Rough figures, taken from calculations and perturbed at random.

For a system consisting of the phosphorus dopant occupying germanium site 4 in atomic plane 3, surrounded by 1 Ti, 1 Ge and 3 Si atoms, in sample 4 of the interface between Si0.5Ge0.5 and amorphous Ti0.33(Si,Ge)0.67, the approximate r2SCAN (VASP, relaxed) electron SBH shift is about -0.30 eV.
The value we adopt for the approximate HSE06 (VASP, unrelaxed) electron SBH shift of C for Ge in the film (site 24, with 7 Ti as neighbours) at a contact of amorphous Ti0.50(Si,Ge)0.50 on Si0.5Ge0.5, wide sample 6 is 0.06 eV.
This section concerns substitutional Sb at Si site 4 of atomic layer 1, coordinated to 2 Ti and 3 Ge atoms, at an amorphous Ti0.62(Si,Ge)0.38 contact to Si0.5Ge0.5 (sample 1), whose electron SBH shift in approximate r2SCAN (VASP, relaxed, spin orbit: False) is about -0.23 eV.
What does approximate HSE06 + spin-orbit coupling give for the electron SBH shift of Sb for Ge in the film (site 3, with 1 Ti and 3 Si as neighbours) at a contact of amorphous Ti0.50(Si,Ge)0.50 on Si0.5Ge0.5, sample 7? -0.14 eV.
Modelling the B-for-Si substitution in layer 2 of a-Ti0.50Si0.50/Si interface sample 15 (site 4, NN: 1 Ti + 4 Si) with approximate r2SCAN (Ansatz, on VASP's structure), one finds that the electron SBH shift is about 0.08 eV.
Evaluating the electron SBH shift for Si-site S at the junction of amorphous Ti0.33(Si,Ge)0.67 with Si0.5Ge0.5 (sample no. 4, layer 3, site no. 1, local environment: 3 Ge, 1 Si) with approximate r2SCAN (VASP, relaxed, k points: 4) gives about -0.47 eV.
Our approximate r2SCAN (VASP, relaxed, spin orbit: False) estimate of the electron SBH shift for B for Si in plane 2 (site 2, with 4 Si as neighbours) at a contact of amorphous Hf0.50Si0.50 on Si, sample 1 is 0.33 eV.
Note that the approximate HSE06 + spin-orbit coupling electron SBH shift for wide sample 7 of the Si0.5Ge0.5/amorphous Ti0.50(Si,Ge)0.50 interface with Al in place of Si at site 1 of layer 3 (surrounded by 3 Ge and 1 Si) is about 0.40 eV.
The approximate r2SCAN (VASP, relaxed, force limit: 0.01, spin orbit: False) functional places the electron SBH shift for Sn for Si in the film (site 2, with 5 Ti and 2 Si as neighbours) at a contact of amorphous Ti0.50Si0.50 on Si, sample 4 at about -0.03 eV.
Approximate r2SCAN (VASP, relaxed) puts the electron SBH shift for antimony incorporated in the film on the silicon site surrounded by 6 titanium and 1 silicon atoms (site 13) in sample 8 of silicon contacted with amorphous Ti0.50Si0.50 at 0.08 eV.
Going by approximate r2SCAN (VASP, relaxed), the electron SBH shift for substitutional Sb on Si site 1 of plane 3, with 4 Si nearest neighbors, in sample 7 of an amorphous Ti0.50Si0.50 contact to Si should be -0.26 eV.
Using approximate r2SCAN (Ansatz, unrelaxed), we find that the electron SBH shift for B for Ge in plane 1 (site 3, with 1 Ti, 2 Ge and 1 Si as neighbours) at a contact of amorphous Ti0.33(Si,Ge)0.67 on Si0.5Ge0.5, sample 2 is about -0.07 eV.
We consider Ga_Ge on the film side of the a-Ti0.33(Si,Ge)0.67/Si0.5Ge0.5 interface (site 3, coordinated by 4 Ti and 2 Si, sample 3), for which the approximate r2SCAN (VASP, relaxed) electron SBH shift is about 0.1 eV.
For the electron SBH shift of B for Si in plane 3 (site 2, with 4 Si as neighbours) at a contact of amorphous Ti0.50Si0.50 on Si, sample 10, approximate r2SCAN (Ansatz, unrelaxed, k points: 4) yields 0.59 eV.
Applied to Si-site Se at the junction of amorphous Ti0.33(Si,Ge)0.67 with Si0.5Ge0.5 (sample no. 4, layer 3, site no. 1, local environment: 3 Ge, 1 Si), approximate r2SCAN (VASP, relaxed) gives the electron SBH shift as -0.50 eV.
Estimated electron SBH shift for an atom of carbon inserted among 3 Ti and 1 Ge neighbours in a void of the amorphous Ti0.50Ge0.50 contact film on Ge (sample no. 2, site no. 1) (approximate r2SCAN (VASP, relaxed)): -0.08 eV.
